compound & symmetry & case & functional & remark & formation energy ΔE$_f$ with the Fermi level at the center of the bandgap [eV] \\
\hline
Li3SbO4 & P2/c & P on O's site, in the growth that favours it most & ML-r2SCAN with HSE06 band edges & further charges may be stable & 4.99 \\